Estimated by a model fitted to DFT

[ML-estimated hybrid DFT (HSE06)] wurtzite gallium mononitride (space group #186), tin atom occupying a gallium lattice site adjacent to interstitial vanadium: association energy for Sn_Ga (q = +1) + vanadium_i (q = 0) → (Sn_Ga–vanadium_i) (q = +1) (energy cost of separating the pair) = 0.19 eV
[surrogate DFT (r2SCAN)] CoSi2 (space group Fm-3m), Zn migration by the vacancy mechanism, fluorite-type, on Si's site, paired with a vacancy of Si: migration barrier = 1.83 eV
[surrogate DFT (r2SCAN)] GaAs (space group F-43m), S migration by the interstitial mechanism, zinc-blende, charge +2: migration barrier = 1.1 eV
[estimated hybrid DFT (HSE06)] ordered Hf0.5Zr0.5O2 (space group #7), manganese atom occupying a zirconium lattice site adjacent to an yttrium atom occupying a hafnium lattice site, an ordered alloy (remark: shallow levels aren't counted): charge-state transition level (+1/0) referenced to the VBM = 0.82 eV